Estimates, from a fitted model

ML-estimated fundamental band gap [eV]
Tl$_{4}$HgCl$_{0.24}$I$_{5.76}$ (P4/mnc), 2.44
Rb$_{2}$As$_{2}$S$_{6}$, 2.38
BaSn$_{2}$As$_{2}$, 0.42
Cs$_{2}$AgPS$_{4}$, 2.77
AgCeP$_{2}$S$_{6}$, 2.15
GdSbI$_{6}$, 2.13
Co$_{2}$O$_{3}$Ag$_{1.2}$H$_{1.8}$Br, 2.72
K$_{2}$Ba$_{4}$DyNb$_{7}$O$_{24}$, 3.35
SiO$_{1.96}$S$_{0.04}$, 8.14
Li$_{3}$InI$_{6}$ (C2/c), 2.56
Nd$_{1.98}$Ni$_{0.02}$S$_{3}$, 2.55
Si0.79Sn0.21, 0.79
CsLi$_{2}$P, 1.69
BaLaAgO$_{3}$, 3.31
Ca$_{3}$In$_{1.7}$Al$_{0.3}$P$_{4}$ (Pnnm), 1.61
SiTiSe$_{4}$, 0.91